# Estimates from a network trained on simulations for materials that may not exist

| formula | symmetry | theory | lowest plasma frequency [eV] |
|---|---|---|---|
| Sc-Pd-Bi compound Sc₃Pd₁₂Bi | #123 | ML-r²SCAN | 2.46 |